Calculated results with some random noise added

We ran approximate HSE06 on the nearest-neighbour configuration of the Zn-on-Ga substitution and the Ga vacancy in CuAu-type InGaAs2 (an ordered alloy) (remark: Zn_Ga–v_Ga(-1) can rearrange into a lower defect; Zn_Ga–v_Ga can rearrange into a lower defect; v_Ga can rearrange into a lower defect) and found that its energy lowering upon pairing, Zn_Ga(-1) + v_Ga(-1) + h⁺ → Zn_Ga–v_Ga(-1) is -0.36 eV. We ran approximate HSE06 on one Be atom in place of a host Si atom next to substitutional Ga on the Si site in 4H-SiC and found that its binding energy (positive if they attract) (between neutral defects) is 0.48 eV. When the N_O-H_i complex in β-Ga2O3 is calculated with approximate HSE06, the reaction energy gain for N_O(-1) + H_i(+1) → N_O–H_i(0) is 1.63 eV. We ran approximate HSE06 on a Nb_W substitution next to the W vacancy in bulk 2H-WSe2 and found that its pair binding energy at total charge -3 is -0.18 eV.